Properties predicted by machine learning (not first-principles results).

Task: estimate the ML-r2SCAN result for LaYNiAg [Amm2].
Answer: abs. cross section per particle volume (small sphere in water, 700–1350 nm) 6.32 μm²/μm³

Q: What does ML-r2SCAN give for NiInTaSe$_3$ [P2$_1$/m, monoclinic]?
A: The abs. cross section per particle volume (small sphere in water, 700–1350 nm) is 2.98 μm²/μm³.

Task: estimate the ML-r2SCAN result for La$_2$SiAl$_3$ [R$\bar{3}$m, rhombohedral].
Answer: abs. cross section per particle volume (small sphere in water, 700–1350 nm) 3.72 μm²/μm³

Q: What does ML-r2SCAN give for Hf$_2$ZrRhAu$_2$O$_3$ [Amm2, orthorhombic]?
A: The abs. cross section per particle volume (small sphere in water, 700–1350 nm) is 7.01 μm²/μm³.

Task: estimate the ML-r2SCAN result for Ca$_3$Ta$_4$Cr$_3$Cu$_{18}$Au$_{18}$ [Pm, monoclinic].
Answer: abs. cross section per particle volume (small sphere in water, 700–1350 nm) 4.09 μm²/μm³

Q: What does ML-r2SCAN give for NaTi3Os2O9 [P63/mmc]?
A: The abs. cross section per particle volume (small sphere in water, 700–1350 nm) is 4.91 μm²/μm³.

Q: What does ML-r2SCAN give for RuRh4Mg [P4/mmm]?
A: The abs. cross section per particle volume (small sphere in water, 700–1350 nm) is 1.96 μm²/μm³.

Q: What does ML-r2SCAN give for SrPdO$_2$N [Pmma, orthorhombic]?
A: The abs. cross section per particle volume (small sphere in water, 700–1350 nm) is 11.8 μm²/μm³.

Task: estimate the ML-r2SCAN result for Cr$_3$Si (trichromium silicide) [P2$_1$/m, monoclinic].
Answer: abs. cross section per particle volume (small sphere in water, 700–1350 nm) 3.44 μm²/μm³

Q: What does ML-r2SCAN give for Mg4Zn2Ga5 [P2/m]?
A: The abs. cross section per particle volume (small sphere in water, 700–1350 nm) is 1.30 μm²/μm³.

Task: estimate the ML-r2SCAN result for YPdPtIn [P$\bar{6}$m2, hexagonal].
Answer: abs. cross section per particle volume (small sphere in water, 700–1350 nm) 5.55 μm²/μm³

Q: What does ML-r2SCAN+rVV10 give for La6SbIn2Se3 [C2/m]?
A: The abs. cross section per particle volume (small sphere in water, 700–1350 nm) is 10.0 μm²/μm³.

Task: estimate the ML-r2SCAN result for NiMo$_2$Ga [P3$_2$12, trigonal].
Answer: abs. cross section per particle volume (small sphere in water, 700–1350 nm) 3.27 μm²/μm³

Task: estimate the ML-r2SCAN result for PtRh3Zn4 [P4/mmm].
Answer: abs. cross section per particle volume (small sphere in water, 700–1350 nm) 6.83 μm²/μm³

Task: estimate the ML-r2SCAN result for Pt$_2$AuAs [Cmcm, orthorhombic].
Answer: abs. cross section per particle volume (small sphere in water, 700–1350 nm) 4.47 μm²/μm³

Q: What does ML-r2SCAN give for Ba$_6$Ag$_5$Zn [Cmmm, orthorhombic]?
A: The abs. cross section per particle volume (small sphere in water, 700–1350 nm) is 17.3 μm²/μm³.